Machine-learning estimates, not calculations

{"compound": "rutile tin dioxide", "space_group": "P4₂/mnm, tetragonal", "system": "interstitial vanadium diffusion, q=+5", "method": "estimated r2SCAN", "migration barrier [eV]": 0.68}
{"compound": "garnet YAG", "space_group": "Ia-3d, cubic", "system": "interstitial Sb diffusion, q=+5", "method": "ML-HSE06", "migration barrier [eV]": 2.02}